Estimates, from a fitted model

Typical value at room temperature, ML-estimated in-plane lattice constant of Sn₀.₉₃Sb₀.₀₇Au [P6₃/mmc]: 5.526 Angstrom
The standard ML-estimated volume per atom of Al2YAs3O12 is 15.98 Å³ per atom.
Sample: intermetallic Mo₈Pd. Known ML-estimated formation energy: 0.02 eV/atom.
For the model, intermetallic LiCaBi (Pnma) gets an ML-estimated lattice thermal conductivity of 2.46 W/(m K).